Machine-learning estimates, not calculations

With ML-predicted r2SCAN+rVV10, we obtain for cubic K (111) on a cubic Ba₃SnO (111) substrate an ideal work of separation of 0.6 J m⁻².